Properties predicted by machine learning for real and hypothetical materials

ML-r²SCAN + SOC gives Ba3 Cr1 O6 (space group Cmc2_1) a SOC-induced valence-band spin splitting of 0.06 meV.